Approximate values from a learned model for known or invented materials (not simulated directly).

With ML-r2SCAN+rVV10, we obtain for the rubidium silver aluminum antimonide Rb2AgAlSb2 (#72) a G of 13.5 GPa. Calculations on intermetallic Au2NiIn (#123) with ML-r²SCAN yield a G of 28.2 GPa. With ML-r²SCAN, we obtain for intermetallic Sr3Au2Al4 (#12) a G of 24.3 GPa. Calculations on CaRu4P4 (P4/mmm) with ML-r²SCAN yield a G of 73 GPa. Calculations on the zirconium palladium silicide Zr5Pd4Si6 (#71) with ML-r2SCAN+rVV10 yield a G of 93 GPa. With ML-r2SCAN+U, we obtain for FeNi15SnP2O36 (#4) a G of 83 GPa. With ML-r²SCAN, we obtain for the gadolinium tantalum niobium carbide GdTa7Nb2C9 (#10) a G of 189 GPa. Calculations on AgOs(PO4)2 (#12) with ML-r²SCAN yield a G of 29.5 GPa.